Properties predicted by machine learning for possibly hypothetical materials (not simulated directly).

Formula	Space group	System	Theory	Remark	Result
Fd-3m LaMg2(111) on Pm-3m BaSnO3(100)	-	-	ML-r2SCAN+rVV10	this method failed a lab check	work of separation 3.58 J m⁻²
triclinic yttrium gold indium oxide (Y₈AuIn₇O₂₄)	#2	-	ML-r²SCAN	-	static dielectric constant ε0 19.1
amorphous La64Ta21Ca15 oxide	-	-	ML-r2SCAN+rVV10	a learned potential made the glass	formation energy -3.55 eV per atom
tetragonal ZnAl₂SiAs₄	#121	Zn(Al) defect	ML-r2SCAN with HSE06 band edges	further charges may be stable	(-/0) acceptor level above the valence band 0.05 eV
InP3 on In2AsP(110)	-	-	ML-r²SCAN	-	interfacial energy 0.81 J m⁻²
monoclinic N₂SeS₂O₂(001) slab	#15	-	ML-r2SCAN+rVV10	-	valence band maximum below the vacuum level 6.30 eV
BaIn6Pd5Pt4Rh2Au6	Amm2	-	ML-r²SCAN	-	B0 137 GPa
amorphous (SiO₂)₀.₆₅₁(B₂O₃)₀.₂₀₅(TiO₂)₀.₁₄₅	-	-	ML-r2SCAN+rVV10	a learned potential made the glass	material density 2.22 g/cm^3
triclinic KBa₅Zr₃SbO₁₄	#1	-	ML-r²SCAN	without LO-TO splitting	highest optical phonon frequency at Γ 772 1/cm
monoclinic MnHP₂O₇	#14	-	ML-DD-r2SCANH with spin-orbit coupling	-	estimated VBM–CBM gap 5.14 eV
monoclinic dysprosium tantalum oxide (DyTaO₄)	#15	vanadium replacing Ta	ML-HSE06	further charges may be stable; 4f levels left out	(-/0) acceptor level above the valence band 3.02 eV
cubic ordered In₀.₇₅Al₀.₂₅Sb(100) slab	#215	-	ML-RPBE	-	E_ads of CO (RPBE) 0.02 eV
AgSbAsO6	P-31c	-	ML-r²SCAN	-	modulus of rigidity 45.0 GPa
triclinic In₄Sc₄GaAl₇O₂₄	#2	-	ML-HSE06	-	static dielectric constant ε0 13.8
triclinic Al₅SnSb₃Te	#1	Liᵢ defect	an ML model of the study of a defect (r2SCAN+rVV10, against HSE06's band edges)	further charges may be stable	defect formation enthalpy at mid-gap EF under the growth conditions most favourable to the defect 0.67 eV
amorphous 82SiO2-18ZnO (mol%)	-	-	ML-r2SCAN with HSE06's shift	a learned potential made the glass; this method failed a lab check	estimated Tauc gap 5.32 eV